Compound & Space group & Case & Theory & Remark & Result \\
\hline
Sn(101)–single-layer SnSe interface & - & - & ML-r2SCAN+rVV10 with HSE06 band edges & this method failed a lab check & n-type Schottky barrier height 0.74 eV \\
ScZr3N4 & I4/m & - & ML-DFT (r2SCAN) & - & predicted bandgap energy 0.00 eV \\
Ca$_{3}$CdO$_{4}$ & P4/mmm & Br atom occupying an O lattice site & ML-hybrid DFT (HSE06) & further charges may be stable & charge-state transition level (0/+) referenced to the VBM 3.38 eV \\
amorphous InGeSe (atomic ratio In:Ge:Se = 11:24:65) & - & - & ML-DFT (r2SCAN) & a learned potential made the glass & static k value 10.9 \\